Pb0.3Mg0.7Ga2O4? ML-estimated band gap energy is 3.9 eV.
CrS0.97Se0.03Br? ML-estimated band gap energy is 1.5 eV.